# ML estimates for known or invented materials (not first-principles results)

SrB₂Se₄ (space group Cc, monoclinic)
functional: ML-r²SCAN
energy separation between the two lowest conduction bands: 0.2 eV

Rb2AgO(NO3) (space group Pca21)
functional: ML-r²SCAN
energy separation between the two lowest conduction bands: 0.0 eV

Mg₂CdO₃ (space group P4/n, tetragonal)
functional: ML-r²SCAN
energy separation between the two lowest conduction bands: 3.0 eV

Ca3Ce3MoN8 (space group R-3m)
functional: ML-r²SCAN
energy separation between the two lowest conduction bands: 0.1 eV

K₂TiBr₄F₂ (space group C2/m, monoclinic)
functional: ML-r2SCAN+rVV10
energy separation between the two lowest conduction bands: 0.6 eV

Rb₂Ge₂Se₅ (space group P4̄3m, cubic)
functional: ML-r2SCAN+rVV10
energy separation between the two lowest conduction bands: 0.1 eV

AuLiCrO₄ (space group I4̄, tetragonal)
functional: ML-r²SCAN
energy separation between the two lowest conduction bands: 0.5 eV

Cs₂Te₅ (space group C2/m, monoclinic)
functional: ML-r²SCAN
energy separation between the two lowest conduction bands: 0.4 eV

Ra₂HfSiO₆ (space group P1̄, triclinic)
functional: ML-r²SCAN
energy separation between the two lowest conduction bands: 0.4 eV

NaAgTc₂O₈ (space group P3̄m1, trigonal)
functional: ML-r²SCAN
energy separation between the two lowest conduction bands: 0.0 eV

CaLa₂O₄ (space group R3̄m, rhombohedral)
functional: ML-r2SCAN+rVV10
energy separation between the two lowest conduction bands: 0.6 eV

Pr4Y3BiO12 (space group R-3)
functional: ML-r²SCAN
energy separation between the two lowest conduction bands: 0.2 eV